Calculated results with some random noise added

Calculations on a complex of boron at a silicon site and hafnium at a silicon site in alpha-quartz SiO2 (P3221) with approximate HSE06 (remark: the host may rearrange around B_Si–Hf_Si(+1)) yield a (+1/0) level measured from the valence band maximum of 0.34 eV. Calculations on substitutional B on the Al sublattice paired with O at a N site in 2H-AlN with approximate HSE06 yield a reaction energy gain for B_Al(0) + O_N(-1) → B_Al–O_N(-1) of 1.44 eV. With approximate HSE06, we obtain for the C_O-F_O pair in Hf0.5Zr0.5O2 in hafnia's polar orthorhombic form, with Hf and Zr in alternate (001) planes (remark: the host may rearrange around C_O–F_O(+5)) a transition level above valence band (+5/+3) of 2.98 eV. With approximate HSE06, we obtain for a complex of substitutional Be on the Si sublattice and a Sc atom occupying a Si site in 4H-SiC (remark: Be_Si–Sc_Si(+1) can rearrange into a lower defect; Be_Si–Sc_Si can rearrange into a lower defect) a +1/0 thermodynamic level (from VBM) of 0.22 eV.